Estimates for ideal, clean interfaces

crystal & method & remark & ideal work of separation (W$_{sep}$) [J/m2] \\
\hline
CaGa$_4$O$_7$ (20-1) with a Bi (0001) overlayer & ML-r2SCAN+rVV10 & this method failed a lab check: work of separation & 0.52 \\
P63/mcm Zr5Al3C(0001) on Fm-3m Rh(111) & ML-r2SCAN+rVV10 & - & 4.87 \\